crystal & symmetry & case & functional & remark & result \\
\hline
Sr2CdS3 & P-3m1 & - & ML-HSE06 & - & predicted band gap 3.25 eV \\
C11H11F3In2O3Se & No. 2 & - & ML-r2SCAN+rVV10 & - & electron effective mass m* 4.0 m0 \\
Sr2SO5 & No. 23 & - & ML-r2SCAN & - & predicted band gap 4.56 eV \\
Ba2GaNbO6(110) & No. 225 & - & ML-r2SCAN & - & adsorption energy of OOH calculated with the r²SCAN functional 3.57 eV \\
Ti3Ta2C5 & C2/m & (100) surface & ML-r2SCAN & - & E_vac − E_F 3.78 eV \\
C6H12ClNO3 & No. 4 & - & ML-r2SCAN and r2SCAN+rVV10 & - & ε_s 4.01 \\
Zr3Ti3Au2(101) & No. 25 & - & ML-r2SCAN & - & E_vac − E_F 3.63 eV \\
amorphous Al63Hf31Nb6 oxide & - & - & ML-r2SCAN+rVV10 & a learned potential made the glass & density (d) 5.67 g/cm3 \\